Please note that all values here are machine-learned estimates of the indicated method's results, not actual calculations or measurements. Some random noise has been added.

ML-HSE06 hybrid DFT | the vacancy-centred Be2V cluster in diamond-cubic Ge (Fd-3m) after capturing a single O interstitial | interstitial binding energy (relative to the existing neutral cluster and a distant neutral interstitial, positive if bound) | 3.3 eV
Question: For Be_Mg–As_O in B1 magnesium monoxide, what is the binding energy (positive if they attract) (between neutral defects) in ML-HSE06 hybrid DFT? Answer: about 1.2 eV.
Applied to Ru(0001)/Zr-terminated CaZrO₃(010) (orthorhombic perovskite type) with F at 8.3 atoms per nm² between film and substrate (remark: not checked against measurements), ML-r2SCAN meta-GGA gives the relaxed work of adhesion as 1.1 J m-2.
Going by ML-HSE06 hybrid DFT, the pairing energy for neutral pair from neutral constituents (isolated defects minus complex) for the iron-ruthenium pair (Fe<sub>i</sub>–Ru<sub>Si</sub>) in diamond cubic Si should be about 1.5 eV.
Estimated cumulative binding energy for the AlIn3V complex in Si (remark: all defects neutral) (ML-HSE06 hybrid DFT): 6.1 eV.
Here the relaxed separation work (lower of the values for leaving the impurity on the film or on the substrate) for Pd(001)/W-terminated W₂B(001) (CuAl2 type) with S at a coverage of 1/3 ML between film and substrate (remark: this method has passed no lab check, and failed one on pairs that react) is given by ML-r2SCAN+rVV10 as 2.69 J m-2.
Result for Al₃Sc(111) bonded to TiSi₂(001) (C49 structure) with C at a coverage of 0.85 ML in between (remark: this method has passed no lab check, and failed one on pairs that react), ML-r2SCAN+rVV10 level, work of separation after relaxation: 2.04 J m-2.
For Mn on Ge's site next to interstitial Pd in zinc-blende SiGe (F-43m, an ordered alloy), the E_bind for neutral pair from neutral constituents (energy released on pairing) at the ML-HSE06 hybrid DFT level of theory is 1.5 eV.
Within ML-HSE06 hybrid DFT, the binding energy (positive if they attract) (between neutral defects) for Ba on Si's site next to Li on Ge's site in zinc-blende SiGe (F-43m, an ordered alloy) comes to about 3.33 eV.
Applied to an Au–Sc defect pair (Au_Si–Sc_Si) in Si, ML-HSE06 hybrid DFT gives the binding energy (positive if they attract) (between neutral defects) as 1.8 eV.
In this work, the relaxed film-substrate work of separation for the interface between Rh(001) and HfO₂(100) (polar orthorhombic hafnia structure) containing 6.9 H atoms per square nanometre (remark: not checked against measurements) at the ML-r2SCAN meta-GGA level is 0.80 J m-2.
The relaxed work of separation obtained with ML-r2SCAN meta-GGA for the interface between CuZn(110) and N-terminated TaN(0001) (tungsten carbide structure) containing an amount of O equivalent to 0.29 ML (remark: not checked against measurements) is 1.1 J m-2.
For the bulk-to-interface segregation energy of Ge occupying one Si site at the boundary between Si(100) and a film of Hf₂Cu (remark: an idealized interface), ML-r2SCAN meta-GGA yields -0.2 eV.
The predicted binding energy Eb (neutral pair from neutral constituents, positive means attraction) for sodium at the gallium position neighboring a fluorine interstitial defect (Na(Ga)–F(i)) in GaP, using ML-HSE06 hybrid DFT, is about 2.0 eV.
Checked the ML-HSE06 hybrid DFT pair binding energy (positive = bound) for neutral pair from neutral constituents for a nearest-neighbor Zn_Si–Ni_Si pair in zincblende Si₀.₅Ge₀.₅ (F-43m, No. 216, ordered arrangement of the alloy atoms) and got about 0.6 eV.
For the binding energy for neutral pair from neutral constituents (positive = bound) for a bromine–ruthenium defect pair (Br(O)–Ru(i)) in HfO2 (Pca21), the ML-HSE06 hybrid DFT value is about -0.6 eV.
The association energy for neutral defects (positive means attraction) for a niobium–carbon defect pair (NbZn–CTe) in zinc-blende ZnTe, according to ML-HSE06 hybrid DFT, is 3.3 eV.
As for Pd(111) in contact with Nb₂O₅(111) (B-type pentoxide type) across an interface containing 5.0e14 N atoms per square centimetre (remark: this method failed a lab check: a work of adhesion's change between two substrates), the interfacial work of separation (both surfaces relaxed, impurity retained by the one that binds it more strongly) with ML-r2SCAN+rVV10 comes out at 0.7 J m-2.
